crystalline TaTiC2 on amorphous HfO2 / ML-DFT-r2SCAN (remark: a learned potential made the glass) / rigid work of separation 1.73 J/m²
SrCa2P2 (10-10) (P-3m1, no. 164) / ML-r²SCAN+rVV10 / surface energy per unit area 0.90 J/m²
non-crystalline La0.46Si0.35Al0.19Ox / ML-DFT-r2SCAN (remark: a learned potential made the glass) / formation energy -3.38 eV atom⁻¹
Cs2AuBi (P2_1/m, no. 11), temp. 300 K / ML-DFT-r2SCAN / κL (isotopically pure) 0.40 W/(m K)
InAlAs (In fraction 0.5625)/CdS heterojunction, strained to InP (001) / ML-HSE06 + SOC (remark: this method failed a lab check) / electron barrier from In0.5625Al0.4375As into CdS -0.42 eV
KTa0.75Nb0.25O3/AgNb0.25Sb0.75O3 heterojunction, strained to BiAl0.25Sc0.75O3 (001) / an ML model of a dielectric-dependent hybrid + SOC (remark: this method failed a lab check) / electron barrier from KTa0.75Nb0.25O3 into AgNb0.25Sb0.75O3 -0.78 eV
Y24Cu7NiRu16 (Cmcm, no. 63) / ML-DFT-r2SCAN / Drude plasma energy ħΩ_p 3.20 eV
RbSnH3 (R3m) / ML-DFT-r2SCAN / r2SCAN high-frequency relative permittivity 4.41
ZnMgS2 (I-42d, no. 122) / ML-DFT-r2SCAN / ε_inf 4.51
amorphous SiO2/HfO2 with an oxide layer of 75% Ho and 25% Ta / ML-DFT-r2SCAN (remark: a learned potential made the glass; this method failed a lab check; the HfO2 is largely crystalline) / ΔVth -0.235 V
Ca3Ir4Ge4 (I-43m) / ML-DFT-r2SCAN / ΔEf -0.72 eV atom⁻¹
amorphous Ge42As9Te35S14 / ML-r²SCAN+rVV10 (remark: a learned potential made the glass) / density (d) 4.96 g cm⁻³